README: all listed values are machine-learned estimates of what the stated method would give and should not be cited as calculations or measurements. Some random noise has been added.

For interstitial Pd next to interstitial Zn in rutile SnO2 (P42/mnm), surrogate HSE gives the complex binding energy for neutral defects (> 0 is attractive) as about 0.7 eV.
For an interstitial molybdenum atom at the junction of Nb and Ge(111) (remark: an idealized interface), we find the surrogate r²SCAN minimum segregation energy (interface minus semiconductor interior, at the most favourable site) to be -3.77 eV.
Within surrogate HSE, the association energy (> 0 is attractive) for neutral pair from neutral constituents for a defect pair of scandium on the germanium site and zinc at an interstitial site (Sc_Ge–Znᵢ) in zinc-blende Si₀.₅Ge₀.₅ (modeled as an ordered alloy) comes to about 3.4 eV.
Going by surrogate HSE, the pair dissociation energy (energy needed to split the neutral pair into isolated neutral defects) for one arsenic atom in place of a host W atom as a nearest neighbour of the Sb_W substitutional defect in 1L WSe₂ should be 0.9 eV.
For a system consisting of one platinum atom in an interstitial position held at the B4V cluster in silicon-I, the surrogate HSE incremental binding energy (separate cluster and interstitial minus the combined complex, all neutral) is 3.6 eV.
We consider tellurium substituting for Si at the boundary between SiGe(110) and a film of VNi₂Ga (remark: an idealized interface), for which the surrogate r²SCAN interface segregation energy (referenced to the dopant inside the semiconductor, negative if the best interface site attracts it) is -1.98 eV.
Applied to the complex formed by substitutional Zn and substitutional Se in α-germanium, surrogate HSE gives the complex binding energy (positive if bound) for neutral pair from neutral constituents as 1.9 eV.
Property: relaxed interfacial work of separation; system: TiN(001) on ZrO₂(100) (polar orthorhombic hafnia type) with 3.1 chlorine atoms per square nanometre between them (remark: not checked against measurements); surrogate r²SCAN value: about 0.3 J m⁻².
The surrogate r²SCAN prediction for the relaxed separation work of the Au(001)/MnP-structured NiGe(011) interface after the addition of an amount of hydrogen equivalent to 2/3 ML (remark: not checked against measurements) is 1.36 J m⁻².
The surrogate r²SCAN result for the segregation energy per atom (most stable interface position minus a position inside the semiconductor) of the sulfur-on-Si substitution at the junction of Ta₃Sn (relaxed from COD 4123983) and Si(110) (remark: an idealized interface) is about -2.70 eV.
